# ML estimates for materials that may not exist (not calculations)

Task: estimate the ML-r2SCAN result for Li5Nb2Sb3O15 (space group C2/m).
Answer: αV/3 at 300 K 10 ×10⁻⁶ K⁻¹